Machine-learning estimates for known or invented materials.

Calculations on Ca₅SnZn₄ [P4/mmm] with ML-r2SCAN yield a bulk modulus of 37 GPa.
Calculations on Cl₆Li₂Ti [R3̄] with ML-r2SCAN+rVV10 shifted to the HSE06 gap yield a predicted absorption threshold measured from the band-gap energy of 0.102 eV.
Calculations on CaYRh2In4 [Amm2] with ML-r2SCAN yield a C_abs/V of a small sphere in water (700–1350 nm) of 6.47 μm²/μm³.
Calculations on Ba4Cu2Si21 [Ama2] with ML-r2SCAN yield a cohesive energy (E_coh) of 4.44 eV atom⁻¹.
With ML-r2SCAN, we obtain for Al₃La₂Si₄ [Cmce] a C_abs/V of a small sphere in water (700–1350 nm) of 3.19 μm²/μm³.
Calculations on AsBiO₃ [P2₁/m] with ML-r2SCAN shifted to the HSE06 gap with spin–orbit coupling yield a double refraction for 589 nm light of 0.147.
With ML-r2SCAN, we obtain for CuNb2Te2O10 [P-1] a first-order pressure coefficient of the electronic gap of -7 meV/GPa.
Calculations on Bi₂Sn₆Sr [C2/m] with ML-r2SCAN+rVV10 yield a mass per unit volume of 7.22 g cm⁻³.